Compound	Space group	Theory	Spin-splitting coefficient α_VB [eV Å]
orthorhombic Cd1 Cs1 Fe1 O3	I2₁2₁2₁	ML-r2SCAN+SOC	0.0669